Estimates, from a fitted model

# ML-estimated lattice thermal conductivity [W/m·K]; ML-estimated formation enthalpy [eV/atom]
NiP0.9V0.1S3 = 4.07 -0.46
K3Sm7Se12 (Cm) = 1.79 -2.0
Li12Ca3CrSb2P6 = 1.77 -0.9
Ca3GaSb3 = 1.29 -0.9
cubic La0.89Fe1.6Sb12.02Pd2.4 (Im-3) = 1.22 -0.33
Yb2Zn2As3 = 2.04 -0.9
LaAu0.3Cu0.7Ti = 3.24 -0.24
Mg2.7Be0.3Sb1.5Bi0.49Te0.01 = 1.00 -0.41
cubic TaMnSn (F-43m) = 5.8 -0.05
Na3AlBi2 (P21/c) = 0.91 -0.39
Cu5Co2S5 = 3.22 -0.36
GeCr3SbTe7 = 1.15 -0.31
ErSb4Te7 = 0.78 -0.39
Sr6Li3Zn3Sb7 = 1.39 -0.9
SiAsTe3 = 0.97 -0.11
tetragonal AlTe (aluminum monotelluride) (I4/mcm) = 3.71 -0.50